Estimates from a network trained on simulations for materials that may not exist (not calculations).

At the ML-PBEsol level, Rh3Y2P (P4132) shows an enthalpy of formation of -1.0 eV/atom. According to ML-r2SCAN+rVV10 with HSE06 band edges, hexagonal Sr (10-11)/tetragonal Sr3Ti2O7 (001) (remark: this method failed a lab check) has an n-type Schottky barrier height of 0.1 eV. According to ML-r2SCAN, a dilute Al solute in Zr (P6/mmm) has an E_sol relative to the pure solute element of -0.8 eV. At the ML-HSE06 level, W_Ta in BaTaF7 (Pa-3) (remark: further charges may be stable) shows an acceptor ionization energy (0/−) of 6.1 eV. At the ML-r2SCAN+rVV10 level, S39Sb7Te54 glass (remark: a learned potential made the glass) shows a density ρ of 4.7 g/cc. According to ML-r2SCANh, Sr3W4O15 (C2/c) (remark: without LO-TO splitting) has a highest phonon wavenumber at q = 0 (without LO–TO splitting) of 965 1/cm. At the ML-r2SCAN level, VNi2Rh2W (P4/mmm) shows an incompressibility of 262 GPa. At the ML-r2SCAN level, Y3Cu2Si3As6Rh (C2/c) shows an enthalpy of formation of -0.7 eV/atom. At the ML-r2SCAN level, MgIrNbO6 (P42nm) shows an incompressibility of 199 GPa. At the ML-r2SCAN+rVV10 level, Al3Te2Au2(001) surface (C2/m) shows a work function φ of 4.6 eV. At the ML-r2SCAN+rVV10 level, amorphous Zr56Hf33Ba11 oxynitride with 35% N (remark: a learned potential made the glass) shows a density ρ of 6.8 g/cc. According to ML-r2SCAN, Sn in hcp Co at 450 K has a grain-boundary segregation free energy ΔG_seg of -0.6 eV. According to ML-r2SCAN with HSE06's shift, Ga34Pb5Te61 glass (remark: a learned potential made the glass; this method failed a lab check) has a predicted optical gap E_opt from Tauc extrapolation of 0.9 eV. At the ML-r2SCAN+rVV10 level, P8H16N2O6S (C2/c) shows an enthalpy of formation of -0.7 eV/atom. According to ML-r2SCAN+U+rVV10 and HSE06, Fr3CsRb3Eu3Br13 (P-1) has an ε∞ of 2.7. According to ML-r2SCAN+U, RbU(SeO4)2 (P63/mmc) has a me* of 13 m_e. According to ML-HSE06, Cs2Ti2Ag3SbAs4 (P-62m) has a predicted band gap of 0.0 eV. At the ML-r2SCAN with HSE06 band edges level, a Pt5Ga3/β-Ga2O3 (001) stack (remark: this method failed a lab check) shows an n-type Schottky barrier height of 1.0 eV. According to ML-r2SCAN+rVV10, LiDy2AgTe4 (P-4) has an incompressibility of 46 GPa. At the ML-r2SCAN, quasi-harmonic to first order level, ScTiFeSi2 (C2/m) shows an average linear CTE at 300 K (r2SCAN) of 9 ppm/°C. At the ML-r2SCAN level, Pt3La/a-ZrO2 (remark: a learned potential made the glass) shows a work of separation W_sep without relaxation of 2.5 J/m². According to ML-r2SCAN+rVV10, Fm-3m YN(100) on I41/amd BaCu2O2(001) (remark: this method failed a lab check) has a work of separation of 1.5 J/m². At the ML-r2SCAN+D4 level, Bi2CdTiO6 (P312) shows a modulus of elasticity in shear of 32 GPa. According to ML-r2SCAN+rVV10 with HSE06 band edges, Ba (110) on In2O3 (110) (bixbyite type) has an n-type Schottky barrier height of -0.7 eV. According to ML-HSE06, Va_Ti in BaTiO3 (C2221) (remark: further charges may be stable) has a (+/0) charge transition level above the VBM of 0.8 eV. At the ML-HSEsol level, NaZnAsS4 (Cc) shows an enthalpy of formation of -0.6 eV/atom. According to ML-r2SCAN with HSE06 band edges, Va_Bi in Bi2Po2O5(PoO3)2 (P21/c) (at the allowed chemical potentials that minimize its formation energy) (remark: further charges may be stable) has a midgap formation energy of 1.4 eV. At the ML model of a learned potential level, Al20As25Sb9Se2Te44 glass shows a density ρ of 5.0 g/cc. At the ML-r2SCAN+rVV10 level, ZnSiAs2 (I212121) shows a predicted band gap of 1.3 eV. At the ML-r2SCAN level, amorphous SiO2/HfO2 with an oxide layer of 75% Sc and 25% Ce (remark: a learned potential made the glass; this method failed a lab check; the HfO2 is largely crystalline) shows a threshold-voltage change (ΔVTH) of -0.30 V. According to ML-r2SCAN, the (107) surface of Ir4Co5 (I4/mmm) has a surface energy γ of 2.3 J/m². According to ML-r2SCAN+rVV10, KAg2PS4(001) surface (I-42m) has a surface energy γ of 0.4 J/m².